- La4Ti3Ga10Ni2Pd10 (P-4m2): ML-r2SCAN ρ(300 K) 88 uOhm cm
- scandium nickel oxide (Sc$_{2}$NiO) (P6$_{3}$/mmc, hexagonal): ML-r2SCAN ρ(300 K) 57 uOhm cm
- TiAgGa intermetallic (P6$_{3}$/mmc, hexagonal): ML-r2SCAN ρ(300 K) 48 uOhm cm
- Hf2FePt9 (P4/mmm): ML-r2SCAN ρ(300 K) 22 uOhm cm
- Sr$_{4}$Sb$_{7}$Pd$_{8}$Rh (I4/mmm, tetragonal): ML-PBEsol ρ(300 K) 41 uOhm cm
- Hf$_{2}$GeSb$_{3}$ (P-4m2, tetragonal): ML-PBEsol + SOC ρ(300 K) 33 uOhm cm
- Rh4Ir5 (R-3m): ML-r2SCAN ρ(300 K) 7 uOhm cm
- CaYZn$_{11}$Ir intermetallic (P4/m, tetragonal): ML-r2SCAN ρ(300 K) 27 uOhm cm
- UAl2Si2 (I4/mmm): ML-PBEsol ρ(300 K) 37 uOhm cm
- Sr$_{2}$YAlB$_{4}$Ru$_{4}$ (P-1, triclinic): ML-r2SCAN ρ(300 K) 57 uOhm cm
- Mg6Cu16Si7-type Zr$_{6}$Ni$_{16}$Ge$_{7}$: ML-r2SCAN ρ(300 K) 72 uOhm cm
- Zr$_{2}$Cu intermetallic (Fd-3m, cubic): ML-r2SCAN ρ(300 K) 139 uOhm cm
- HfZn$_{2}$Si$_{2}$Ge$_{4}$Ru$_{6}$ (Imm2, orthorhombic): ML-PBEsol ρ(300 K) 46 uOhm cm
- CaB2Cu2Si (I4/mmm): ML-r2SCAN ρ(300 K) 16 uOhm cm
- W$_{3}$Mn$_{4}$ intermetallic (I4/mmm, tetragonal): ML-PBEsol ρ(300 K) 55 uOhm cm
- Ga$_{8}$Pd$_{3}$PtAu$_{4}$ intermetallic (R3m, rhombohedral): ML-r2SCAN ρ(300 K) 18 uOhm cm
- Mg$_{3}$Zn$_{2}$Mo$_{2}$ intermetallic (P-62m, hexagonal): ML-PBEsol ρ(300 K) 27 uOhm cm
- LaGe$_{2}$As$_{2}$ (P-6m2, hexagonal): ML-r2SCAN ρ(300 K) 44 uOhm cm
- CrGa$_{4}$Ni$_{2}$PtRh$_{6}$ (Cmcm, orthorhombic): ML-r2SCAN ρ(300 K) 31 uOhm cm
- CoSn2Si2 (C2/m): ML-PBEsol ρ(300 K) 22 uOhm cm
- V$_{2}$SiTe (P6$_{3}$/mmc, hexagonal): ML-PBEsol ρ(300 K) 80 uOhm cm
- titanium palladium oxide (Ti$_{6}$PdO$_{2}$) (P-62m, hexagonal): ML-PBEsol + SOC ρ(300 K) 73 uOhm cm
- Tb$_{2}$Ni$_{6}$SnAl$_{9}$ intermetallic (P6/mmm, hexagonal): ML-r2SCAN ρ(300 K) 14 uOhm cm
- PtSi (Pnma): ML-PBEsol ρ(300 K) 21 uOhm cm
- Ta$_{4}$GeSi$_{7}$ (I2$_{1}$2$_{1}$2$_{1}$, orthorhombic): ML-r2SCAN ρ(300 K) 22 uOhm cm
- Zr$_{4}$Ti$_{3}$V$_{2}$Pt$_{27}$ intermetallic (P4/mmm, tetragonal): ML-PBEsol + SOC ρ(300 K) 27 uOhm cm
- RuPd$_{2}$Pt$_{8}$ intermetallic (C2/m, monoclinic): ML-r2SCAN ρ(300 K) 28 uOhm cm
- ZnIn$_{6}$SbO$_{12}$ (R-3, rhombohedral): ML-r2SCAN ρ(300 K) 25 uOhm cm
- Co$_{5}$Ag$_{2}$Ge$_{5}$Pd$_{3}$ (Ama2, orthorhombic): ML-r2SCAN ρ(300 K) 47 uOhm cm
- MnNb3CrTe6As3 (P-42m): ML-r2SCAN ρ(300 K) 107 uOhm cm
- DyPtHfRu$_{3}$ intermetallic (P4mm, tetragonal): ML-r2SCAN ρ(300 K) 12 uOhm cm
- Zr3TiGa2 (Cmmm): ML-r2SCAN ρ(300 K) 97 uOhm cm